# Properties predicted by machine learning for real and hypothetical materials (not calculations)

We ran ML-r2SCAN+rVV10 with HSE06 band edges on a Hf(0001) [P63/mmc]/CaSe(100) [Fm-3m] stack, fit 2 (remark: this method failed a lab check) and found that its barrier height ΦBn is 0.22 eV.

When a Zr3O(0001) [R-3c]/SnSe(100) [Pnma] stack is calculated with ML-r2SCAN+rVV10 with HSE06 band edges (remark: this method failed a lab check), the barrier height ΦBn is 0.03 eV.

When a LaSn3(110) [Pm-3m]/CuI(100) [F-43m] stack, fit 2 is calculated with ML-r2SCAN+rVV10 with HSE06 band edges (remark: this method failed a lab check), the barrier height ΦBn is 1.45 eV.

We ran ML-r2SCAN+rVV10 with HSE06 band edges on P63/mmc Re(10-10) on Pnma Zr3N4(100) (remark: this method failed a lab check) and found that its barrier height ΦBn is 0.21 eV.

We ran ML-r2SCAN+rVV10 with HSE06 band edges on P21/c Co2Al9(001) on P212121 Rb2S5(001) (remark: this method failed a lab check) and found that its barrier height ΦBn is 1.38 eV.

We ran ML-r2SCAN+rVV10 with HSE06 band edges on a ZrSi(010) [Cmcm]/PbSe(100) [Fm-3m] stack (remark: this method failed a lab check) and found that its barrier height ΦBn is -0.13 eV.

When a TaS2(0001) [P63/mmc]/NaI(100) [Fm-3m] stack, fit 2 is calculated with ML-r2SCAN+rVV10 with HSE06 band edges (remark: this method failed a lab check), the barrier height ΦBn is 4.16 eV.

We ran ML-r2SCAN+rVV10 with HSE06 band edges on R-3m Sb(0001) on R-3m B6O(10-11) (remark: this method failed a lab check) and found that its barrier height ΦBn is 1.36 eV.

When Pm-3m TbHg(111) on Ibam Ba2ZnAs2(110), fit 2 is calculated with ML-r2SCAN+rVV10 with HSE06 band edges (remark: this method failed a lab check; 4f levels left out), the barrier height ΦBn is 0.20 eV.

We ran ML-r2SCAN+rVV10 with HSE06 band edges on a TmAu(100) [Pm-3m]/Ba3Nb2O8(01-12) [R-3m] stack (remark: this method failed a lab check; 4f levels left out) and found that its barrier height ΦBn is 1.06 eV.

We ran ML-r2SCAN+rVV10 with HSE06 band edges on a Mg(10-10) [P63/mmc]/BN(110) [F-43m] stack (remark: this method failed a lab check) and found that its barrier height ΦBn is 2.40 eV.

When a Pd2Si(10-10) [P-62m]/InF3(0001) [R-3c] stack, fit 2 is calculated with ML-r2SCAN+rVV10 with HSE06 band edges (remark: this method failed a lab check), the barrier height ΦBn is 1.09 eV.

We ran ML-r2SCAN+rVV10 with HSE06 band edges on a PtSi(100) [Pnma]/CaIn2P2(0001) [P63/mmc] stack (remark: this method failed a lab check) and found that its barrier height ΦBn is 1.18 eV.

When a NbRu(111) [P4/mmm]/GaAs(110) [F-43m] stack is calculated with ML-r2SCAN+rVV10 with HSE06 band edges (remark: this method failed a lab check), the barrier height ΦBn is 0.68 eV.

When a LaB6(111) [Pm-3m]/Sr2TiO4(001) [I4/mmm] stack is calculated with ML-r2SCAN+rVV10 with HSE06 band edges (remark: this method failed a lab check), the barrier height ΦBn is 0.21 eV.

When Im-3m Ta(110) on P63/mmc Li3P(0001), fit 2 is calculated with ML-r2SCAN+rVV10 with HSE06 band edges (remark: this method failed a lab check), the barrier height ΦBn is -0.26 eV.